compound	method	remark	adhesion work (no more than twice the surface energy of the metal) [J m-2]
film of Ni(111) on YPO$_{4}$(100)	ML-r2SCAN+rVV10	this method failed a lab check	0.92
film of Re(0001) on SrF$_{2}$(111)	ML-r2SCAN+rVV10	this method failed a lab check	0.54
film of Li(110) on MgTiO$_{3}$(0001)	ML-r2SCAN+rVV10	this method failed a lab check	1.12
film of Bi(0001) on TiAl-terminated Ti$_{3}$AlN(001)	ML-r2SCAN+rVV10	this method failed a lab check	0.60
Re(0001) on Sr-ended SrHfO3(010) (orthorhombic perovskite structure)	ML-r2SCAN+rVV10	this method failed a lab check	1.01
film of Mo(110) on TaN-terminated ε-TaN-structured TaN(11$\bar{2}$1)	ML-r2SCAN+rVV10	this method failed a lab check	3.85
Rh(111) on Pd2Si(10−11) (Fe2P structure)	ML-r2SCAN+rVV10	this method failed a lab check	3.52
film of Os(0001) on Li$_{2}$O(111)	ML-r2SCAN+rVV10	this method failed a lab check	0.70